crystal & space group & functional & remark & result \\
\hline
VAu2/ZnO(000-1) & - & ML-r²SCAN with HSE06 band edges & this method failed a lab check & Schottky barrier to the valence band 2.21 eV \\
NaBaTiO4 & P21/m & ML-r²SCAN+U shifted to the HSE06 gap & - & zero-frequency electronic refractive index 1.77 \\